# Learned estimates of DFT results for real and hypothetical materials

With ML-r2SCAN on a learned potential's paths, we obtain for migration of the Ca vacancy in orthorhombic Ca2B2O7 (Imma) (ion charge: 2, path: the easiest) a migration energy barrier of 1.32 eV.
With ML-r2SCAN with HSE06 band edges, we obtain for the Ir2Si–CdSe (0001) interface (remark: this method failed a lab check) an electron injection barrier of -0.02 eV.
Calculations on Rh solute in hcp Co at 550 K with ML-r²SCAN yield a free energy of grain boundary segregation of -0.19 eV.
Calculations on orthorhombic CaPd6In5 (Cmmm) with ML-r²SCAN yield a shear modulus of 32.2 GPa.
Calculations on orthorhombic ScHfTaO6 (P212121) with ML-HSE06 yield a predicted bandgap of 5.67 eV.
Calculations on trigonal Ra3CaSn2O6 (P-3m1) with ML-r²SCAN yield a me* of 0.65 m_e.
Calculations on the Er–ZnO (000-1) interface with ML-r²SCAN yield a γ_int of -7.10 J m-2.
With an ML model of a learned potential, we obtain for amorphous Si0.46Y0.41Al0.13O1.195N0.357 a ρ_mass of 3.85 g/cm³.